1. Ba3InIO7 (space group Cmcm): ML-r²SCAN heat of formation -2.08 eV atom⁻¹